Estimates, from a fitted model

TaI2 has an ML-estimated Young's modulus of approximately 32 gigapascals.
As for Lu2Os2O7, its ML-estimated polycrystalline Young's modulus is 229 GPa.
The ML-estimated Young modulus of Ta0.98Ti0.98Mo0.024V0.016C2 is usually quoted as 521 GPa.
> what's the room-temperature ML-estimated Young's modulus of LaMgOs4?
121 GPa
<!-- Ti9Sn4C5 ML-estimated Young's modulus: 251 GPa -->